Calculated results with some random noise added

With approximate HSE06, we obtain for N at a site normally held by O with substitutional Y on the Hf site as its nearest neighbour in Hf0.5Zr0.5O2 in hafnia's polar orthorhombic form, with Hf and Zr in alternate (001) planes a defect-pair binding energy for N_O(+3) + Y_Hf(-1) → N_O–Y_Hf(+2) of 0.66 eV.
Calculations on the Hf_La substitutional defect next to Si substituting for La in hexagonal La2O3 (space group P-3m1) with approximate HSE06 yield an energy lowering upon pairing, Hf_La(+1) + Si_La(+1) → Hf_La–Si_La(+2) of 0.46 eV.